Crystal, Method, Remark, n-type SBH [eV]
trigonal TiSe2(0001)/wurtzite-derived Mg2PN3(100) interface, ML-r²SCAN+rVV10 with HSE06 band edges, this method failed a lab check, 4.5
L12 ScRh3(100)/kesterite-type Cu2ZnGeTe4(001) interface, ML-r²SCAN+rVV10 with HSE06 band edges, this method failed a lab check, 0.1
cubic YSe(100)/orthorhombic perovskite YScO3(001) interface, ML-r²SCAN+rVV10 with HSE06 band edges, this method failed a lab check, 2.1
"TiSi2(010) [Cmcm]/antifluorite Na2Te(111) interface, fit 2", ML-r²SCAN+rVV10 with HSE06 band edges, this method failed a lab check, 0.6
H-phase Ti2AlN(0001)/hexagonal CdSe(0001)A interface, ML-r²SCAN+rVV10 with HSE06 band edges, this method failed a lab check, -0.1
cubic LaCd(100)/monoclinic Ga2O3(100) interface, ML-r²SCAN+rVV10 with HSE06 band edges, this method failed a lab check, -0.1
rhombohedral Ni3Se2(10-11)/Pb3Ra2O8(01-12) [R-3m] interface, ML-r²SCAN+rVV10 with HSE06 band edges, this method failed a lab check, -0.2
cubic LuMg(100)/cubic BaS(100) interface, ML-r²SCAN+rVV10 with HSE06 band edges, this method failed a lab check, 0.1
"tetragonal YSi2(101)/chalcopyrite MgGeP2(001) interface, fit 3", ML-r²SCAN+rVV10 with HSE06 band edges, this method failed a lab check, 1.1
cubic TiW(111) [bcc (111)]/cubic GaP(111)B interface, ML-r²SCAN+rVV10 with HSE06 band edges, this method failed a lab check, 1.3
cubic Nb3Pt(111)/hexagonal MoTe2(0001) interface, ML-r²SCAN+rVV10 with HSE06 band edges, this method failed a lab check, 0.4
hexagonal Ti2GaC(0001)/cubic ZnSe(110) interface, ML-r²SCAN+rVV10 with HSE06 band edges, this method failed a lab check, 0.2
I41md NbP(001) on P42/mnm SnO2(100), ML-r²SCAN+rVV10 with HSE06 band edges, this method failed a lab check, -0.5
body-centered cubic Mo(110)/cubic SnS(110) interface, ML-r²SCAN+rVV10 with HSE06 band edges, this method failed a lab check, 0.2
Fm-3m Cu(111) on Fm-3m Ar(110), ML-r²SCAN+rVV10 with HSE06 band edges, this method failed a lab check, 3.9
"trigonal Ag2F(01-11)/cubic GaN(100) interface, fit 2", ML-r²SCAN+rVV10 with HSE06 band edges, this method failed a lab check, 1.8